Surrogate-model predictions for materials that may not exist (not first-principles results).

## Eu4 Fe3 Sc8 Se1 in R-3m
ML-DFT-r2SCAN results
estimated band gap Eg: 0.0 eV

## Cr1 Li1 O4 Pt1 in P4_122, point defect V_{O}^{0}, O-rich growth conditions
ML-DFT-r2SCAN results
defect formation enthalpy ΔHf: 3.1 eV

## interface of ZnSTe (Te fraction 0.4375) with GaP on GaAs(001)
ML-HSE06 + spin-orbit coupling results
remark: this method failed a lab check
conduction band offset of GaP with respect to ZnS0.5625Te0.4375: -0.3 eV

## Mn1 O5 Sr2 Y1 in P-42m
ML-DFT-r2SCAN results
hole effective mass: 4 m_0

## NiSb2/BAs (001) stack
ML-DFT-r2SCAN results
γ_int: 0.8 J/m^2

## Al4 Au3 Ca2 Cu1 Ir1 La2 in P-4m2
ML-DFT-r2SCAN results
heat of formation: -0.7 eV atom⁻¹

## (111) Ag1 Pd1 Pt1 Sb1 surface in F-43m
ML-DFT-r2SCAN results
Ead of N using r²SCAN: 1.8 eV

## La5Pd2Hg3Sb2 in I4/mmm, (100) surface
ML-RPBE results
energy of hydrogen adsorption with the revised Perdew–Burke–Ernzerhof (RPBE) functional: -0.5 eV

## WGe2 in I4/mmm, (001) surface
ML-DFT-r2SCAN results
work function: 4.6 eV

## F4 O1 Se1 Tl2 in Cmcm, point defect F_{i}
ML-DD-RSH-CAM results
remark: further charges may be stable
ε(+/0) − Ev: 1.9 eV

## CsRhPuO6 in Imma
ML-DFT-r2SCAN results
heat of formation: -1.9 eV atom⁻¹

## Ni2 O6 Sn1 Zr1 in R3m
ML-DFT-r2SCAN results
ion-clamped dielectric constant: 4.6

## largely disordered LaRu on amorphous Al2O3 with 4.5 O/nm² between them
ML-DFT-r2SCAN results
remark: a learned potential made the glass
work of separation W_sep without relaxation: 2.9 J/m^2

## Mn3 Ni12 Se1 in I4/m
ML-DFT-r2SCAN results
plasma energy: 3.5 eV

## F8 K2 Pa1 Rb1 in I-4m2
ML-DFT-r2SCAN results
hole effective mass: 17 m_0

## Ga5 Pt1 in P2_1/m
ML-DFT-r2SCAN results
shear modulus: 37 GPa